Chapter 3 focuses on Ag₂ZnSnTe₄, with an ML-estimated coefficient of linear thermal expansion of 7.6 10⁻⁶/K.